Crystal  Space group  System  Theory  Remark  Result
Al2Fe2InNa2PtV  #160  -  ML-HSE06 hybrid DFT  -  predicted band-gap energy 0.00 eV
C34H20CaO8  #35  (001) facet  an ML model of the study of adsorption in HSE06 (starting from r2SCAN's structures)  -  S adsorption energy (HSE06) 0.75 eV
Ni2Si(001) (Pnma) on a HoRh(110) (Pm-3m) substrate  -  -  ML-r2SCAN+rVV10  this method failed a lab check  interfacial work of separation 3.52 J m-2
In0.375Ga0.625As/InAs0.3125P0.6875 on InP(001)  -  -  ML-HSE06 + SOC  this method failed a lab check  conduction band step from In0.375Ga0.625As to InAs0.3125P0.6875 0.15 eV
Ca3Lu6S4O8  P6322  -  ML-r2SCAN meta-GGA  without LO-TO splitting  highest phonon wavenumber at q = 0 (without LO–TO splitting) 667 cm-1
Ti2In5 on AlGaN2(000-1)  -  -  ML-r2SCAN meta-GGA  -  interface energy 0.75 J m-2
Mg(H2PO2)2·6H2O  #137  -  ML-r2SCAN+rVV10  -  electron effective mass m* 0.90 m0
Mg2Pt2Rh  #139  neutral V_Pt center, platinum-rich environment  ML-r2SCAN meta-GGA  -  ΔEf 1.60 eV
amorphous SiO2/HfO2 gate stack with 75% Ba–25% Li oxide dipole layer  -  -  ML-r2SCAN meta-GGA  a learned potential made the glass; this method failed a lab check; the HfO2 is largely crystalline  Vth change -1.304 V
Ge0.47Te0.53 glass  -  -  an ML model of a learned potential  -  density ρ 5.46 g cm⁻³
AgAl2Hf2NiSn2  #115  -  ML-r2SCAN meta-GGA  -  ΔEf -0.30 eV atom⁻¹
Al2Pb3S6  #15  (11-1) facet, from the bulk band edges  ML-HSE06 hybrid DFT  -  ionization potential (IP) 5.91 eV
C8H6ClF3N2O4  #160  -  ML-r2SCAN+rVV10  -  hole effective mass 11.3 m0
F4MnSr  #65  -  ML-r2SCAN+U  -  hole effective mass 8.4 m0
KS2Tb  #166  Mg_Tb center, optimal growth conditions for forming the defect  ML-r2SCAN+rVV10 with HSE06 band edges  further charges may be stable  formation energy with the Fermi level at midgap 0.19 eV
BSbH6  R3  (21-31) surface  ML-r2SCAN+rVV10  -  specific surface energy 0.13 J m-2